| compound | symmetry | case | functional | isotopically pure lattice thermal conductivity [W/m·K] |
|---|---|---|---|---|
| BaCuLaO2Se | #8 | at 300 kelvin | ML-r2SCAN+rVV10 | 2.15 |
| SrZr2S2N2O8 | #148 | at 300 kelvin | ML-r2SCAN meta-GGA | 1.29 |